Machine-learning estimates, not calculations

- rhombohedral CaCN2 (01-12) grown on cubic CsBr (110): ML-r²SCAN+rVV10 work of separation 0.31 J/m²
- tetragonal Si3Ge (110) [diamond structure (100)] grown on cubic SrTiO3 (100): ML-r²SCAN+rVV10 work of separation 1.83 J/m²
- I4/mcm Ta2B(211) on P-3m1 SnS2(0001): ML-r²SCAN+rVV10 (remark: this method failed a lab check: work of separation) work of separation 3.16 J/m²
- AuCu3-type TmIn3 (100) grown on tetragonal ZrO2 (001): ML-r²SCAN+rVV10 (remark: this method failed a lab check: work of separation) work of separation 1.36 J/m²
- fluorite-type PtIn2 (111) grown on hexagonal Ti5Si3 (0001): ML-r²SCAN+rVV10 work of separation 2.97 J/m²
- TiAl(101) on WSi2(110) (molybdenum disilicide structure): ML-r²SCAN+rVV10 (remark: this method has passed no lab check, and failed one on pairs that react) work of separation 3.71 J/m²
- rutile CoF2 (100) grown on hexagonal WSe2 (0001): ML-r²SCAN+rVV10 work of separation 0.26 J/m²
- Fm-3m Au(111) on I-42d ZnSiAs2(110): ML-r²SCAN+rVV10 (remark: this method failed a lab check: work of separation) work of separation 1.36 J/m²
- tetragonal CuAu (110) grown on orthorhombic Cs2S3 (110): ML-r²SCAN+rVV10 (remark: this method failed a lab check: work of separation) work of separation 0.59 J/m²
- hexagonal WC (10-10) grown on trigonal CaMg2As2 (10-11): ML-r²SCAN+rVV10 (remark: this method failed a lab check: work of separation) work of separation 1.04 J/m²
- tetragonal HfO2 (001) grown on trigonal MgBe2N2 (0001): ML-r²SCAN+rVV10 work of separation 1.15 J/m²
- α-Pt2Si (112) grown on tetragonal AgAuF4 (110): ML-r²SCAN+rVV10 (remark: this method failed a lab check: work of separation) work of separation 1.14 J/m²
- tetragonal V3B2 (100) grown on B2 VTc (110): ML-r²SCAN+rVV10 work of separation 5.56 J/m²
- Pm-3m ScPd3(110) on Immm Nb3B4(001): ML-r²SCAN+rVV10 work of separation 3.99 J/m²
- FeB-type ZrGe (001) grown on tetragonal Nb5Ge3 (110): ML-r²SCAN+rVV10 work of separation 3.1 J/m²
- hexagonal Ti2GaC (0001) grown on CsCl-type TmTl (111): ML-r²SCAN+rVV10 work of separation 3.01 J/m²